Surrogate-model predictions

According to estimated r2SCAN+rVV10, the monoclinic ZrTe3 (001)/tetragonal HfH2 (112) interface has an interface separation energy of 1.36 J/m².
At the estimated r2SCAN+rVV10 level, the cubic Rb3AuO (100)/tetragonal SnO (001) interface shows an interface separation energy of 0.51 J/m².
According to estimated r2SCAN+rVV10, the fcc Co (111)/TiO2 (101) [P42/mnm] interface (remark: this method failed a lab check: work of separation) has an interface separation energy of 1.75 J/m².
At the estimated r2SCAN+rVV10 level, the fcc Rh (110)/fcc Pt (100) interface shows an interface separation energy of 4.26 J/m².
According to estimated r2SCAN+rVV10, the C40 NbGe2 (0001)/hexagonal Ta5N6 (0001) interface has an interface separation energy of 2.96 J/m².
According to estimated r2SCAN+rVV10, the interface between NiAl (110) and Si-terminated X1 oxyorthosilicate-structured La2SiO5 (010) (remark: this method failed a lab check: a work of adhesion's change between two substrates) has a work of interfacial separation per unit area of 1.01 J/m².
According to estimated r2SCAN+rVV10, the cubic BP (111)B/trigonal CaMg2N2 (0001) interface has an interface separation energy of 2.68 J/m².
According to estimated r2SCAN+rVV10, Pm-3n V3Sn(110) on I4/mmm Rb2HgO2(001) (remark: this method failed a lab check: work of separation) has an interface separation energy of 0.38 J/m².
At the estimated r2SCAN+rVV10 level, the cubic Fe4N (111)/CaCu5-type ThIr5 (0001) interface shows an interface separation energy of 5.78 J/m².
According to estimated r2SCAN+rVV10, the bcc Na (110)/rhombohedral NaHoS2 (10-14) interface (remark: this method failed a lab check: work of separation) has an interface separation energy of 0.65 J/m².
According to estimated r2SCAN+rVV10, the fcc Cu (111)/rhombohedral ZnPdF6 (0001) interface (remark: this method failed a lab check: work of separation) has an interface separation energy of 2.34 J/m².
According to estimated r2SCAN+rVV10, the rock-salt GdSb (100)/rock-salt MgO (100) interface (remark: this method failed a lab check: work of separation) has an interface separation energy of 0.74 J/m².